Estimated by a model fitted to DFT

surrogate r²SCAN+rVV10 run on AlGaAs2(100) [zincblende (110)] grown on AgInS2(110) finished: interfacial work of separation = 1.6 J/m^2
surrogate r²SCAN+rVV10 run on Pnma PtSi(100) on Cmcm ZrSi2(010) finished: interfacial work of separation = 3.6 J/m^2
surrogate r²SCAN+rVV10 run on RuAl(110) grown on SrAgP(10-12) (remark: this method failed a lab check: work of separation) finished: interfacial work of separation = 2.1 J/m^2
surrogate r²SCAN+rVV10 run on Pb(001)/BeAl2O4(101) (olivine type) interface (remark: this method failed a lab check: a work of adhesion's change between two substrates) finished: interfacial work of separation = 0.5 J/m^2
surrogate r²SCAN+rVV10 run on Cd(0001)/TiSi2(010) (C49 structure) interface (remark: this method has passed no lab check, and failed one on pairs that react) finished: interfacial work of separation = 1.5 J/m^2
surrogate r²SCAN+rVV10 run on CuAu3(111) grown on ScAl3(110) finished: interfacial work of separation = 3 J/m^2
surrogate r²SCAN+rVV10 run on Rh(001)/CaZrO3(001) (orthorhombic perovskite type) interface (remark: this method failed a lab check: a work of adhesion's change between two substrates) finished: interfacial work of separation = 1.7 J/m^2
surrogate r²SCAN+rVV10 run on C2/c Ba2ZnO3(001) on R-3m CuGaO2(01-12) finished: interfacial work of separation = 1.2 J/m^2